Estimated by a model fitted to DFT

Task: estimate the estimated r2SCAN+rVV10 result for the Cu(110)/ZrSi$_2$(001) interface.
Answer: W$_{sep}$ 2.98 J/m2

Task: estimate the estimated r2SCAN+rVV10 result for the LaRh$_2$(100)/TaAs(001) interface.
Answer: W$_{sep}$ 3.94 J/m2